# Output of a DFT surrogate for real and hypothetical materials (not first-principles results)

Crystal & Symmetry & Functional & Remark & Gap slope with pressure [meV/GPa] \\
\hline
Sn2IrPdTa2 & Pm & ML-r2SCAN meta-GGA & - & -1 \\
Fr6CaCl8 & R-3 & ML-r²SCAN+rVV10 & - & 143 \\
Li5H29I2O24 & P-1 & ML-r²SCAN+rVV10 & - & 15 \\
TlBr3 (thallium(III) bromide) & C2/m & ML-r²SCAN+rVV10 & - & -106 \\
Ga2CuGeO6 & C2/c & ML-r²SCAN+U & - & -5 \\
ZrBe2F8 & Cccm & ML-r²SCAN+U & - & 36 \\
Ti2AlAgO6 & P-3m1 & ML-r2SCAN meta-GGA & - & -14 \\
Pb3SnO8 & Cm & ML-r²SCAN+U & - & 32 \\
Y4Ra3O9 & R32 & ML-r2SCAN meta-GGA & - & 31 \\
Ir2HgSe3S & P1 & ML-r2SCAN meta-GGA & - & 16 \\
AlNiGd3S7 & P6_3 & ML-r2SCAN meta-GGA & - & -17 \\
Ga2Ba3O11 & P31m & ML-r²SCAN+U & - & 13 \\
Mn12O13 & P1 & ML-r²SCAN+U & - & -8 \\
Sr2KF7 & Cmmm & ML-r2SCAN meta-GGA & - & -4 \\
TaLi2SbO6 & P4mm & ML-r2SCAN meta-GGA & - & 33 \\
Zn2Al4B2S11 & P-1 & ML-r2SCAN meta-GGA & - & -26 \\
MnFr2Te2 & Ibam & ML-r²SCAN+rVV10 & - & 13 \\
Mg2RhSiO6 & P1 & ML-r2SCAN meta-GGA & - & -5 \\
La4Te4O26S4 & P-1 & ML-r2SCAN meta-GGA & - & -78 \\
Zn2Si3O8 & C2/m & ML-r2SCAN meta-GGA & - & 38 \\
Zr3Ba2O8 & C2/m & ML-r2SCAN meta-GGA & - & 8 \\
YBa2O3Br & P4/nmm & ML-r2SCAN meta-GGA & - & -29 \\
Sc5CuO8 & F-43m & ML-r2SCAN meta-GGA & - & 1 \\
VK3P3O9Cl & P2_13 & ML-r²SCAN+U & - & 10 \\
pyrochlore erbium stannate & - & ML-r2SCAN meta-GGA & 4f levels left out & 37 \\
HfSrO4 & I4_1/amd & ML-r2SCAN meta-GGA & - & 12 \\
Ti2FeBa3O9 & C2/m & ML-r²SCAN+U & - & 14 \\
C10H9CuN3O6DyV & P-1 & ML-r²SCAN+rVV10 & 4f levels left out & -15 \\
CuNaPO4 & Cmce & ML-r2SCAN meta-GGA & - & -2 \\
Ca3CdIrO6 & R-3c & ML-r2SCAN meta-GGA & - & -10 \\
ordered Ba0.2Ca0.8S & C2/m & ML-r2SCAN meta-GGA & - & -41 \\
Be15ZnO16 & R3m & ML-r2SCAN meta-GGA & - & 36 \\